Machine-learning estimates, not calculations

Crystal; Method; Remark; Work of separation W_sep [J m-2]
Ti₉Se₂(100)/RbErO₂(101̄4) stack; estimated r2SCAN+rVV10; this method failed a lab check: work of separation; 1.8
Ge(111)/hexagonal GaN(101̄0) stack; estimated r2SCAN+rVV10; -; 1.7
SrBi₂Ta₂O₉(110)/NiF₂(110) stack; estimated r2SCAN+rVV10; -; 0.9
Pnma GdAlO3(110) on P63/mmc GaS(0001); estimated r2SCAN+rVV10; -; 0.4
Fd-3m LuIr2(100) on I-42m Cu2HgGeS4(001); estimated r2SCAN+rVV10; this method failed a lab check: work of separation; 2.7
Ir(100)/BiOCl(001) stack; estimated r2SCAN+rVV10; this method failed a lab check: work of separation; 0.9
YIr₂(111)/FeB(001) stack; estimated r2SCAN+rVV10; -; 3.6
BeAl₂O₄(100)/SrAgP(101̄2) stack; estimated r2SCAN+rVV10; -; 2.2
TiN(100)/HfW₂(100) stack; estimated r2SCAN+rVV10; -; 2.7
YRh₂(111)/MoO₃(100) stack; estimated r2SCAN+rVV10; this method failed a lab check: work of separation; 3.6
ZnIn₂Te₄(100)/GaSb(110) stack; estimated r2SCAN+rVV10; -; 0.5
NdPt₂(100)/Ir₂P(100) stack; estimated r2SCAN+rVV10; -; 4.3
Hf(0001)/TaC(100) stack; estimated r2SCAN+rVV10; -; 3.6
P63/mmc CuScO2(10-10) on Pnma CaSc2O4(100); estimated r2SCAN+rVV10; -; 1.9
monoclinic HfZrO₄(102̄) [ferroelectric hafnia (210)]/MgTiO₃(011̄2) stack; estimated r2SCAN+rVV10; -; 2.1
A15 W(111)/Tm(0001) stack; estimated r2SCAN+rVV10; -; 4.2
Ga(001)/Bi₂Te₃(0001) stack; estimated r2SCAN+rVV10; this method failed a lab check: work of separation; 0.5
In(101)/LaSeF(0001) stack; estimated r2SCAN+rVV10; this method failed a lab check: work of separation; 0.6
Pd(100)/HfSe₂(0001) stack; estimated r2SCAN+rVV10; this method failed a lab check: work of separation; 1.3
Ag(001) on BiOCl(001) (matlockite structure); estimated r2SCAN+rVV10; this method failed a lab check: a work of adhesion's change between two substrates; 0.5
TaN(101̄0) [P6̄2m]/ScPO₄(100) stack; estimated r2SCAN+rVV10; this method failed a lab check: work of separation; 1.3
Pnma Cr3C2(001) on I4/mmm SrGa4(101); estimated r2SCAN+rVV10; -; 3
AuZn(110)/PdSi(101) stack; estimated r2SCAN+rVV10; -; 2.3
P4/nmm BaZrN2(001) on Cmcm InBr(010); estimated r2SCAN+rVV10; -; 0.5
Si₂CN₄(100)/HgCdO₂(111̄) stack; estimated r2SCAN+rVV10; -; 1.3
SrCuAs(101̄0)/BaAu₂P₄(001) stack; estimated r2SCAN+rVV10; -; 1.1
P-3m1 PtSe2(0001) on Fm-3m Rh2P(111); estimated r2SCAN+rVV10; -; 1.6
Fm-3m Ni(110) on Pmn21 Cu2MgSiS4(010); estimated r2SCAN+rVV10; this method failed a lab check: work of separation; 1.7
Ta₂B(101)/MgAu(110) stack; estimated r2SCAN+rVV10; -; 2.8
δ-MoN-structured MoN(0001) covered by W(110); estimated r2SCAN+rVV10; this method has passed no lab check, and failed one on pairs that react; 4.9
ThRh₃(100)/VIr₃(100) stack; estimated r2SCAN+rVV10; -; 6.1
Hf₅Ge₃(101̄0)/Be(101̄0) stack; estimated r2SCAN+rVV10; -; 3.6